Surrogate-model predictions

ML-HSE06 gives a fluorine atom at an interstitial site next to a potassium interstitial in wurtzite GaN [P63mc] (remark: shallow levels aren't counted) a transition level above valence band (+1/0) of 0.28 eV.

estimated HSE06 predicts that lithium in place of one carbon atom paired with interstitial copper in cubic diamond (C) (remark: shallow levels aren't counted) has a ε(-1/-2) − E_V of 3.27 eV.

ML-estimated HSE06 gives a nearest-neighbor pair of a cobalt atom at an interstitial site and substitutional germanium on the aluminum sublattice in α-Al2O3 [R-3c] (remark: shallow levels aren't counted) a ε(0/-1) − E_V of 6.76 eV.

surrogate HSE06 gives a complex of P substituting for Si and the Na_i defect at nearest-neighbour separation in beta-Si3N4 [P63/m] (remark: shallow levels aren't counted) a 0/-2 ionization level above the VBM of 4.37 eV.

estimated HSE06 gives Sb substituting for Ge next to substitutional Y on the Ge sublattice in rutile GeO2 [P42/mnm] (remark: shallow levels aren't counted) a ε(+1/0) − E_V of 0.34 eV.

ML-predicted HSE06 gives a complex of the V_Ga defect and an extra Mn atom between lattice sites at nearest-neighbour separation in cubic GaAs (remark: shallow levels aren't counted) a location of ε(-1/-2) above the valence band edge of 1.07 eV.

estimated HSE06 gives a complex of a germanium atom occupying a beryllium site and a Li_i interstitial in bromellite (BeO) (remark: shallow levels aren't counted) a -2/-3 ionization level above the VBM of 9.06 eV.

ML-estimated HSE06 predicts that Co at an interstitial site immediately neighbouring F on the O sublattice in polar orthorhombic HfO2 (remark: shallow levels aren't counted) has a thermodynamic 0/-2 level above the valence band of 5.3 eV.